All results below come from a machine-learned surrogate that estimates what the named method would give; none is a calculation or measurement. Some random noise has been added.

[ML-HSE06] The capture energy (drop in energy on adding one neutral interstitial to the neutral cluster) for a single vanadium interstitial added to a cluster of four Sb substituted next to a vacancy in Ge (Fd-3m) is 1.71 eV.
For the complex formed when an interstitial Ag atom joins a dopant-vacancy complex of composition P3V in germanium, the ML-HSE06 incremental binding energy (separate cluster and interstitial minus the combined complex, all neutral) is about 4.0 eV.
For the incremental binding energy (separate cluster and interstitial minus the combined complex, all neutral) of the Ag interstitial trapped by a dopant-vacancy complex of composition Be3V in Si (Fd-3m), ML-HSE06 yields 3.70 eV.
ML-HSE06 | a vacancy decorated with three S on adjacent substitutional sites in Si (Fd-3m) after capturing Pt at an interstitial site | sequential binding energy (energy with which the preformed neutral cluster holds one further neutral interstitial) | 1.92 eV
For Si (Fd-3m) containing S at an interstitial site and an extra Pd atom between lattice sites as nearest neighbours, the neutral-state binding energy at the ML-HSE06 level of theory is 1.1 eV.
What does ML-HSE06 give for the pairing energy (isolated neutral defects minus neutral pair, positive if bound) of the Na_i defect in the first coordination shell of one Na atom in an interstitial position in Ge (Fd-3m)? about 0.8 eV.
Density functional theory with ML-HSE06 puts the defect-pair binding energy for the Au-on-Ge substitution and an interstitial Ni atom on neighbouring sites in SiGe, ordered as zinc blende (the real alloy is random) (remark: all defects neutral) at 1.7 eV.
For a complex of one H atom in place of a host Ge atom and the O-on-Si substitution at nearest-neighbour separation in SiGe (F-43m), the neutral binding energy (referenced to the two isolated neutral defects, positive if pairing is favoured) expected from ML-HSE06 is 2.3 eV.
Modelling a single Nb interstitial bound to the Be2V cluster in silicon with ML-HSE06, one finds that the attachment energy (one extra neutral interstitial joining a neutral cluster, positive if bound) is 2.2 eV.
System: a complex of the Mg-on-Si substitution and Bi substituting for Si at nearest-neighbour separation in SiGe (F-43m) (remark: all defects neutral); functional: ML-HSE06; binding energy: about 1.0 eV.
